Machine-learning estimates, not calculations

P63/mmc Ti2AlC(0001) on Fm-3m YH2(110)
functional: ML-predicted r2SCAN+rVV10
work of separation: 1.89 J/m²

Fd-3m LaPt2(100) on Cmcm ScGe2(010)
functional: ML-predicted r2SCAN+rVV10
work of separation: 2.96 J/m²